Neural-network predictions for materials that may not exist (not calculations)

We ran ML-r2SCAN+U on Ni5Fe(PO4)6 [R3] and found that its electron effective mass is 6.6 mₑ.

We ran ML-r2SCAN meta-GGA on Cr2InRbO8 [C2/m, #12] and found that its electron effective mass is 3.3 mₑ.

When Ta7La8PO32 [P1, #1] is calculated with ML-r2SCAN meta-GGA, the electron effective mass is 5.3 mₑ.

When SiAs [R-3m] is calculated with ML-r2SCAN+rVV10, the electron effective mass is 0.32 mₑ.

When Ba2AcPuO6 [P-1] is calculated with ML-r2SCAN+U, the electron effective mass is 20.8 mₑ.

We ran ML-r2SCAN meta-GGA on AlNaPH [P63mc, #186] and found that its electron effective mass is 0.44 mₑ.

We ran ML-r2SCAN meta-GGA on Sr2Hg2PbNF7 [P-3m1] and found that its electron effective mass is 0.77 mₑ.

We ran ML-r2SCAN+rVV10 on LaFrSe2 [R-3m, #166] and found that its electron effective mass is 0.57 mₑ.

When In2SnO5 [Pnnm] is calculated with ML-r2SCAN meta-GGA, the electron effective mass is 0.254 mₑ.

We ran ML-r2SCAN meta-GGA on BaAl4O7 [Pmn21] and found that its electron effective mass is 0.44 mₑ.

When K4CeY3Te8 [R-3m] is calculated with ML-r2SCAN+rVV10, the electron effective mass is 1.09 mₑ.

We ran ML-r2SCAN+rVV10 on C16H14O5 [P-1, #2] and found that its electron effective mass is 7.3 mₑ.

When NbAg2SbO6 [R-3, #148] is calculated with ML-r2SCAN meta-GGA, the electron effective mass is 0.48 mₑ.

We ran ML-r2SCAN+U on MnCuSiO4 [F222, #22] and found that its electron effective mass is 5.2 mₑ.

When KSb5Se8 [C2/m, #12] is calculated with ML-r2SCAN meta-GGA, the electron effective mass is 0.31 mₑ.

We ran ML-r2SCAN meta-GGA on Ni2Nd2O5 [Pbam, #55] and found that its electron effective mass is 1.41 mₑ.

When BiTlF6 [P41212] is calculated with ML-r2SCAN meta-GGA, the electron effective mass is 1.09 mₑ.

When LaAsS2 [R3m, #160] is calculated with ML-r2SCAN+rVV10, the electron effective mass is 0.50 mₑ.

When HfPbSe3 [Pnma, #62] is calculated with ML-r2SCAN+rVV10, the electron effective mass is 0.73 mₑ.

We ran ML-r2SCAN meta-GGA on SnTiO4 [C2/m, #12] and found that its electron effective mass is 1.49 mₑ.

When YAgO2 [R-3m] is calculated with ML-r2SCAN meta-GGA, the electron effective mass is 0.64 mₑ.

When reedmergnerite (NaSi3BO8) is calculated with ML-r2SCAN meta-GGA, the electron effective mass is 0.52 mₑ.

When Be2N3O9F [P2, #3] is calculated with ML-r2SCAN+rVV10, the electron effective mass is 11.0 mₑ.

When ZnBe2Se3 [Fdd2] is calculated with ML-r2SCAN meta-GGA, the electron effective mass is 0.39 mₑ.